{"formula": "junction between Al₀.₈₇₅Ga₀.₁₂₅As₀.₅₆₂₅P₀.₄₃₇₅ and In₀.₁₂₅Ga₀.₈₇₅As₀.₈₁₂₅P₀.₁₈₇₅ on InP(001)", "xc": "ML-HSE06 + SOC", "remark": "this method failed a lab check", "VBO (first layer − the second layer) [eV]": -0.50}
{"formula": "triclinic Mo₃LiS₄", "sg": "P1̄", "case": "Li interstitial migration, path: the easiest", "xc": "ML-r2SCAN+rVV10 on a learned potential's paths", "migration energy barrier [eV]": 0.32}